Surrogate-model predictions

[ML-HSE06 hybrid DFT] α-Ge, carbon at a substitutional site neighboring fluorine at a substitutional site: binding energy (positive if they attract) (C_Ge(0) + F_Ge(-1) + e⁻ → C_Ge–F_Ge(-2)) = 0.92 eV
[ML-predicted HSE06 hybrid DFT] sphalerite (ZnS), substitutional sodium impurity at the zinc site neighboring a manganese interstitial: binding energy (positive if they attract) (Na_Zn(-1) + Mn_i(+1) → Na_Zn–Mn_i(0)) = 0.75 eV
[ML-HSE06 hybrid DFT] α-Al2O3 (#167), substitutional carbon impurity at the aluminum site neighboring a substitutional nickel impurity at the aluminum site: binding energy (positive if they attract) (C_Al(+1) + Ni_Al(0) → C_Al–Ni_Al(+1)) = 0.81 eV
[ML-HSE06 hybrid DFT] 2H-MoS2 (#194), substitutional magnesium impurity at the molybdenum site neighboring an oxygen interstitial: binding energy (positive if they attract) (Mg_Mo(-2) + O_i(0) → Mg_Mo–O_i(-2)) = 0.31 eV
[ML-predicted HSE06 hybrid DFT] wurtzite BeO, substitutional sulfur impurity at the oxygen site neighboring a vanadium interstitial: binding energy (positive if they attract) (S_O(0) + vanadium_i(-3) → S_O–vanadium_i(-3)) = 1.16 eV
[ML-estimated HSE06 hybrid DFT] o-HfO2 (#29), substitutional magnesium impurity at the hafnium site neighboring a chromium interstitial: binding energy (positive if they attract) (between neutral defects) = 6.19 eV
[ML-HSE06 hybrid DFT] h-BN (P63/mmc), Cl on N's site next to interstitial Li: binding energy (positive if they attract) (Cl_N(0) + Li_i(+1) → Cl_N–Li_i(+1)) = 1.76 eV
[estimated HSE06 hybrid DFT] sinoite (Si2N2O), substitutional tellurium impurity at the nitrogen site neighboring a vacant nitrogen site: binding energy (positive if they attract) (Te_N(0) + v_N(-1) → Te_N–v_N(-1)) = 2.31 eV
[ML-HSE06 hybrid DFT] 3C-SiC (#216), substitutional indium impurity at the carbon site neighboring a hydrogen interstitial: binding energy (positive if they attract) (Fermi level at the valence band's top) = 0.18 eV
[surrogate HSE06 hybrid DFT] wurtzite AlN (#186), substitutional arsenic impurity at the nitrogen site neighboring a substitutional beryllium impurity at the aluminum site: binding energy (positive if they attract) (As_N(+1) + Be_Al(0) → As_N–Be_Al(+1)) = 2.21 eV
[surrogate HSE06 hybrid DFT] HfSiO4 (#141), hafnium-on-oxygen antisite neighboring a substitutional tantalum impurity at the silicon site: binding energy (positive if they attract) (Hf_O(+2) + Ta_Si(+1) → Hf_O–Ta_Si(+3)) = 0.69 eV
[surrogate HSE06 hybrid DFT] rutile SnO2, substitutional lutetium impurity at the tin site neighboring a substitutional silicon impurity at the tin site: binding energy (positive if they attract) (Lu_Sn(0) + Si_Sn(+1) → Lu_Sn–Si_Sn(+1)) = 0.88 eV
[ML-HSE06 hybrid DFT] 2H-WS2 (P63/mmc), Se on S's site next to a vacancy of W: binding energy (positive if they attract) (Se_S(0) + v_W(-3) → Se_S–v_W(-3)) = 0.16 eV
[ML-HSE06 hybrid DFT] cubic CaF2, hydrogen interstitial neighboring an oxygen interstitial: binding energy (positive if they attract) (H_i(+1) + O_i(-1) → H_i–O_i(0)) = 1.22 eV
[surrogate HSE06 hybrid DFT] zinc-blende CdTe (F-43m), O on Te's site next to interstitial Mn: binding energy (positive if they attract) (O_Te(0) + Mn_i(0) → O_Te–Mn_i(0)) = 0.31 eV
[ML-estimated HSE06 hybrid DFT] rutile (TiO2), substitutional carbon impurity at the titanium site neighboring a substitutional niobium impurity at the titanium site: binding energy (positive if they attract) (C_Ti(-2) + Nb_Ti(0) → C_Ti–Nb_Ti(-2)) = 0.24 eV